hexagonal Ru(0001)/tetragonal BaAl2Te4(100) was studied in ML-r²SCAN+rVV10 (remark: this method failed a lab check), where its work of interfacial separation equals 1.6 J m-2.

Within ML-r²SCAN+rVV10, tetragonal NbRu(110)/orthorhombic Si2N2O(110) (remark: this method failed a lab check) is found to have a work of interfacial separation of 2.8 J m-2.

cubic ScPtSb(110)/tetragonal Pd4S(100) was studied in ML-r²SCAN+rVV10 (remark: this method failed a lab check), where its work of interfacial separation equals 3.1 J m-2.

tetragonal MnGa(001)/orthorhombic Sb2S3(101) was studied in ML-r²SCAN+rVV10 (remark: this method failed a lab check), where its work of interfacial separation equals 2.2 J m-2.

hexagonal MoP(10-11)/antifluorite Na2O(110) was studied in ML-r²SCAN+rVV10 (remark: this method failed a lab check), where its work of interfacial separation equals 1.4 J m-2.

NaCl-type NaI(100)/H-phase Ti2AlN(0001) was studied in ML-r²SCAN+rVV10 (remark: this method failed a lab check), where its work of interfacial separation equals 1.1 J m-2.

Within ML-r²SCAN+rVV10, delafossite PtCoO2(01-12)/trigonal CaMg2As2(0001) (remark: this method failed a lab check) is found to have a work of interfacial separation of 1.4 J m-2.

Pnma PdSi(011) on R-3m PdCoO2(0001) was studied in ML-r²SCAN+rVV10 (remark: this method failed a lab check), where its work of interfacial separation equals 4.5 J m-2.